Predictions of a model fitted to DFT for possibly hypothetical materials (not calculations)

[ML-r2SCAN+rVV10 with HSE06 band edges] NaAlF4(010)/CuGaSe2(110) interface: conduction-band edge of NaAlF4 above that of CuGaSe2 = 3.64 eV
[ML-r2SCAN+rVV10 with HSE06 band edges] Ge2As2Te5(0001)/Rb2Se(111) interface: conduction-band edge of Ge2As2Te5 above that of Rb2Se = -2.17 eV
[ML-r2SCAN+rVV10 with HSE06 band edges] SrO(100)/Cu2ZnSnS4(001) interface: conduction-band edge of SrO above that of Cu2ZnSnS4 = 1.85 eV
[ML-r2SCAN+rVV10 with HSE06 band edges] LaTaO4(001)/ScAl3N4(010) [wurtzite (11-20)] interface: conduction-band edge of LaTaO4 above that of ScAl3N4 = -1.45 eV
[ML-r2SCAN+rVV10 with HSE06 band edges] P63mc AlN(10-10) on I-42d CdSnP2(100): conduction-band edge of AlN above that of CdSnP2 = 2.43 eV
[ML-r2SCAN+rVV10 with HSE06 band edges] RuGa2(001)/Cu2O(110) interface: conduction-band edge of RuGa2 above that of Cu2O = -0.13 eV
[ML-r2SCAN+rVV10 with HSE06 band edges] BaAgP(10-10)/ZrGeTe4(010) interface: conduction-band edge of BaAgP above that of ZrGeTe4 = 0.53 eV
[ML-r2SCAN+rVV10 with HSE06 band edges] MgO(100)/RbHoSe2(10-11) interface (remark: 4f levels left out): conduction-band edge of MgO above that of RbHoSe2 = 2.96 eV
[ML-r2SCAN+rVV10 with HSE06 band edges] Mg3NF3(100)/AgCl(100) interface: conduction-band edge of Mg3NF3 above that of AgCl = 2.56 eV
[ML-r2SCAN+rVV10 with HSE06 band edges] F-43m SiC(100) on Pnma Ca2Si(011): conduction-band edge of SiC above that of Ca2Si = 0.29 eV
[ML-r2SCAN+rVV10 with HSE06 band edges] Pmc21 AlInN2(010) [wurtzite (10-10)] on F-43m Li2AgSb(100): conduction-band edge of AlInN2 above that of Li2AgSb = -0.58 eV
[ML-r2SCAN+rVV10 with HSE06 band edges] PbBrF(001)/SrP(10-10) interface: conduction-band edge of PbBrF above that of SrP = -0.70 eV
[ML-r2SCAN+rVV10 with HSE06 band edges] ferroelectric orthorhombic ZrO2(100)/monoclinic ZrO2(110) interface: conduction-band edge of the film above that of the substrate = -0.15 eV
[ML-r2SCAN+rVV10 with HSE06 band edges] CdAs2(100)/In6S7(001) interface: conduction-band edge of CdAs2 above that of In6S7 = 0.15 eV
[ML-r2SCAN+rVV10 with HSE06 band edges] FeP2(001)/Si(110) interface: conduction-band edge of FeP2 above that of Si = 0.07 eV
[ML-r2SCAN+rVV10 with HSE06 band edges] AgCd2GaS4(010)/AgInTe2(001) interface: conduction-band edge of AgCd2GaS4 above that of AgInTe2 = 0.43 eV